# Values estimated by a neural network (not calculations)

Formula; Space group; Theory; Result
monoclinic Hf4Hg9P3; P2/c, #13; ML-r2SCAN; elastic tensor component C12 66 GPa
orthorhombic CuC2N4H2; Pnnm, #58; ML-r2SCAN; predicted rate of change of the minimum vertical gap with the natural logarithm of volume 0.41 eV
TiV2C2; R-3m; ML-LDA; volume per atom 10.15 Å3/atom
hexagonal La2Mn20Zn5Ni3N10; P-6m2, #187; ML-r2SCAN; density of states at the Fermi level 0.406 per eV per atom
triclinic Al2SiO5; P-1, #2; ML-r²SCAN shifted to the HSE06 gap; ideal solar cell efficiency for a 0.5 μm thick absorber with direct absorption only 0.0 %
monoclinic Ba2LiZnO4; P2_1, #4; ML-r²SCAN shifted to the HSE06 gap; static refractive index n(0) 2.04
Sr2LaInSe5; Cmc21; ML-HSE06; high-frequency polarizability α_∞ 38.4 Å³ per formula unit
rhombohedral BaPdZnIn; R3m, #160; ML-r2SCAN; density of states at the Fermi energy including spin-orbit interaction 0.515 per eV per atom